At the ML-r2SCAN+rVV10 level, amorphous 75HfO$_2$–25BaO (mol%) (remark: a learned potential made the glass) shows a per-atom formation energy of -3.65 eV per atom. According to ML-r2SCAN+rVV10, amorphous 70.3ZnO–19.8SnO$_2$–4.9Ga$_2$O$_3$–4.9In$_2$O$_3$ (mol%) (remark: a learned potential made the glass) has a per-atom formation energy of -1.67 eV per atom. At the ML-r2SCAN+rVV10 level, amorphous 79.5SiO$_2$–20.5In$_2$O$_3$ (mol%) (remark: a learned potential made the glass) shows a per-atom formation energy of -2.56 eV per atom. According to ML-r2SCAN+rVV10, amorphous P43H35Fe22 at 2.618 g/cm³ (remark: a learned potential made the glass) has a per-atom formation energy of 0.01 eV per atom. According to ML-r2SCAN meta-GGA, Cu$_{75}$Mo$_{25}$ metallic glass (remark: a learned potential made the glass) has a per-atom formation energy of 0.25 eV per atom. According to ML-r2SCAN+rVV10, a-Ga$_{16}$As$_{12}$Ge$_4$S$_{68}$ (remark: a learned potential made the glass) has a per-atom formation energy of -0.28 eV per atom. According to ML-r2SCAN meta-GGA, amorphous Zn85Ge15 (remark: a learned potential made the glass) has a per-atom formation energy of 0.13 eV per atom. At the ML-r2SCAN+rVV10 level, amorphous 57.1ZnO–22.9Ga$_2$O$_3$–20In$_2$O$_3$ (mol%) (remark: a learned potential made the glass) shows a per-atom formation energy of -1.77 eV per atom. At the ML-r2SCAN+rVV10 level, amorphous 57.5Al$_2$O$_3$–33.3MgO–9.2Y$_2$O$_3$ (mol%) (remark: a learned potential made the glass) shows a per-atom formation energy of -3.26 eV per atom. According to ML-r2SCAN+rVV10, amorphous 53TiO$_2$–31GeO$_2$–16HfO$_2$ (mol%) (remark: a learned potential made the glass) has a per-atom formation energy of -2.87 eV per atom. At the ML-r2SCAN+rVV10 level, amorphous Ge29Sn27Si8Te36 (remark: a learned potential made the glass) shows a per-atom formation energy of 0.02 eV per atom. At the ML-r2SCAN meta-GGA level, amorphous Ca63Zr26B5Mg6 (remark: a learned potential made the glass) shows a per-atom formation energy of 0.14 eV per atom.